Rough figures, taken from calculations and perturbed at random.

For a system consisting of the interface of In₀.₁₂₅Al₀.₀₆₂₅Ga₀.₈₁₂₅As with InₓGa₁₋ₓP (x = 0.625), coherently strained to (001)-oriented GaAs, the approximate HSE06 with spin–orbit coupling VBO (In₀.₁₂₅Al₀.₀₆₂₅Ga₀.₈₁₂₅As relative to In₀.₆₂₅Ga₀.₃₇₅P) is 0.44 eV.
Approximate HSE06 puts the binding energy (neutral pair from neutral constituents, isolated defects minus complex) for Ta_Hf–Mg_Hf in monoclinic HfO₂ (P2₁/c, #14) at 3.23 eV.
What does approximate HSE06 give for the binding energy (neutral pair from neutral constituents, isolated defects minus complex) of Hᵢ–P_Si in Si₂N₂O (Cmc2₁, #36)? 3.7 eV.
Evaluating the site energy w.r.t. the main interface site (substituting for Si, 1st Si₀.₅Ge₀.₅ atomic layer) for substitutional Mg on Ge or Si sites at the Si₀.₅Ge₀.₅/Si(001) interface (at a coverage of 1.69 × 10¹⁴ atoms cm⁻²) (remark: the alloy is an ordered stand-in) with approximate r2SCAN gives about 0.16 eV.
Here the migration barrier for 3D diffusion for B interstitial migration in GaAs (singly positive) is given by approximate HSE06 as 1.19 eV.
Q: What is the approximate r²SCAN+rVV10 with HSE06 band edges VBO (ZnSe relative to LaInO₃) for F-43m ZnSe(110) on Pnma LaInO3(100)? A: 1.40 eV.
For reference, the approximate HSE06 binding energy (neutral pair from neutral constituents, isolated defects minus complex) for P_N–Al_Ga in GaN is -0.21 eV.
For P on Si's site next to interstitial N in 4H-SiC (P63mc) (remark: N_i can rearrange into a lower defect), the binding energy (neutral pair from neutral constituents, isolated defects minus complex) at the approximate HSE06 level of theory is 2.27 eV.
Based on approximate HSE06, the binding energy ((Sn_Ga-v_O)••• formed from Sn_Ga• + v_O••, isolated defects minus complex) for v_O–Sn_Ga in monoclinic Ga₂O₃ (remark: Sn_Ga–v_O(+3) has rearranged away from the named sites) is estimated at about -0.45 eV.
Turning to a (10-14) grain boundary in ruthenium with sulfur occupying interstice 2 and replacing the host atom at the spacious site, the approximate r2SCAN segregation energy per defect amounts to -1.6 eV.
This section concerns interstitial Cu at the In₀.₂₅Ga₀.₇₅N/GaN(0001) interface (at a coverage of 2.85 × 10¹⁴ atoms cm⁻²), whose interface segregation energy with respect to a bulk-like site in GaN in approximate HSE06 is -0.5 eV.
For reference, the approximate r²SCAN with HSE06 band edges hole injection barrier for TiB deposited on Ge (001) (remark: this method failed its lab check) is about 0.20 eV.
Result for Ta (110) bonded to Ta₂O₅ (110), approximate r²SCAN+rVV10 with HSE06 band edges level, electron injection barrier: about 0.68 eV.
For a vertical PtTeS/WSTe heterostructure of monolayers (remark: unreliable, as it has next to no gap; this method failed a lab check: barrier for holes), the VBO (WSTe relative to PtTeS) expected from approximate r²SCAN+rVV10 with HSE06 band edges is 1.30 eV.
If you need the metastable donor level (+/0) below E_c for As_Te–Ag_Cd in CdTe (remark: the host may rearrange around Ag_Cd–As_Te(0); a lower state of Ag_Cd–As_Te(+1) may be missing), approximate HSE06 gives about 1.1 eV.
For Y_Hf–Sc_Hf in ZrHfO₄ (Pc, #7, chemically ordered alloy) (remark: the host may rearrange around Sc_Hf–Y_Hf(+2); the host may rearrange around Sc_Hf(+1); the host may rearrange around Y_Hf(+1)), we find the approximate r2SCAN binding energy ((Sc_Hf-Y_Hf)•• formed from Sc_Hf• + Y_Hf•, isolated defects minus complex) to be 0.6 eV.
